Surrogate-model predictions for known or invented materials (not calculations)

When K3S4Sb (I-43m) is calculated with ML-r²SCAN+rVV10, the ∂Eg/∂p is -13 meV/GPa. When MgN2Zn2 (P-3m1) is calculated with ML-r²SCAN, the ∂Eg/∂p is 30 meV/GPa. We ran ML-r²SCAN on AsS3Y (P21/m) and found that its ∂Eg/∂p is -16 meV/GPa. We ran ML-r²SCAN+rVV10 on CaSnP2 (P21/m) and found that its ∂Eg/∂p is -14 meV/GPa.